Approximate values: calculated results with some random noise added.

The energy for Ga-site substitution in the second GaAs atomic layer with respect to the main interfacial site for Mg replacing Ga or In at the interface of In₀.₅Ga₀.₅P grown on GaAs(001) (1.56 x 10^14 cm^-2), according to approximate HSE06, is 0.19 eV.
Entry for In replacing Al or Ga at the interface of AlN grown on GaN(0001) (2.85 x 10^14 cm^-2): approximate HSE06 substitutional impurity energy on the aluminum site in the bulk region of AlN, referenced to the principal interface site = 0.0 eV.
When As in place of Si at the interface of GaP on Si(001) (1.69×10¹⁴ per cm²) is treated with approximate r2SCAN, the E(Si site, 1st atomic layer of Si) − E(main interface site) is 0.87 eV.
The entry for Be in place of Al or Ga at the interface of Al0.5Ga0.5As on GaAs(001) (1.56×10¹⁴ per cm²) records the approximate HSE06 energy for Ga-site substitution in the second GaAs atomic layer with respect to the main interfacial site as 0.05 eV.
Q: What is the approximate r2SCAN energy for Ga-site substitution in the second GaAs atomic layer with respect to the main interfacial site for Ge in place of Ga or In at the interface of In0.5Ga0.5P on GaAs(001) (1.56×10¹⁴ per cm²)? A: about -0.08 eV.
System: Pb in place of Ge or Si at the interface of Si0.5Ge0.5 on Si(111) (1.95×10¹⁴ per cm²) (remark: the alloy is an ordered stand-in); functional: approximate HSE06; site energy w.r.t. the main interface site (substitutional, bulk-like Si): about 0.03 eV.
Property: relative energy when replacing Ge in the 4th Ge atomic layer (main interface site taken as zero); system: GaAs on Ge(110) with Tl incorporated on Ge sites at the interface (1.46 x 10^14 cm^-2); approximate r2SCAN value: about 0.12 eV.
For the Si₀.₅Ge₀.₅/Ge(001) heterojunction with an interfacial Ge or Si atom replaced by P (1.55 x 10^14 cm^-2) (remark: the alloy is an ordered stand-in), the energy for Si-site substitution in the second Si₀.₅Ge₀.₅ atomic layer with respect to the main interfacial site at the approximate r2SCAN level of theory is 0.1 eV.
For Bi in place of P at the interface of In0.5Al0.5P on In0.5Ga0.5P(001) (1.55×10¹⁴ per cm²), approximate r2SCAN gives the substitutional impurity energy on the phosphorus site in the bulk region of In₀.₅Al₀.₅P, referenced to the principal interface site as about 0.3 eV.
For the substitutional impurity energy on the gallium site in the bulk region of GaAs, referenced to the principal interface site of Zn replacing Al or Ga at the interface of AlAs grown on GaAs(001) (1.56 x 10^14 cm^-2), approximate r2SCAN yields 0.0 eV.
The approximate r2SCAN functional places the substitutional impurity energy on the gallium site in the bulk region of GaN, referenced to the principal interface site for Fe in place of Al or Ga at the interface of AlN on GaN(0001) (2.85×10¹⁴ per cm²) at 0.0 eV.
The predicted substitutional impurity energy on the nitrogen site in the bulk region of AlN, referenced to the principal interface site for P in place of N at the interface of AlN on GaN(0001) (2.85×10¹⁴ per cm²), using approximate r2SCAN, is about 1.52 eV.
We consider N incorporated on the As sublattice at the In₀.₂₅Ga₀.₇₅As-on-GaAs(001) interface (1.56 x 10^14 cm^-2), for which the approximate r2SCAN substitutional impurity energy on the arsenic site in the bulk region of GaAs, referenced to the principal interface site is 0.21 eV.
Estimated energy of an interstitial at the interface relative to the main interface site for F_i at the Si/Si₀.₇₅Ge₀.₂₅(001) heterointerface (1.66 x 10^14 cm^-2) (remark: the alloy is an ordered stand-in) (approximate r2SCAN): about 0.0 eV.
Approximate r2SCAN | the Si-on-Si₀.₇₅Ge₀.₂₅(001) heterojunction with Ga incorporated on an interfacial Ge or Si lattice site (1.66 x 10^14 cm^-2) (remark: the alloy is an ordered stand-in) | ΔE (replacing Si in Si₀.₇₅Ge₀.₂₅ atomic layer 6, with respect to the main interface site) | about -0.04 eV
We report the approximate HSE06 substitutional impurity energy on the gallium site in the bulk region of GaN, referenced to the principal interface site for Sn replacing Al or Ga at the interface of Al₀.₂₅Ga₀.₇₅N grown on GaN(0001) (2.85 x 10^14 cm^-2) as -0.03 eV.
In this work, the impurity energy on the Ga sublattice in the first atomic plane of GaN, referenced to the principal interfacial site for Mg in place of Al or Ga at the interface of Al0.25Ga0.75N on GaN(0001) (2.85×10¹⁴ per cm²) at the approximate r2SCAN level is 0.0 eV.
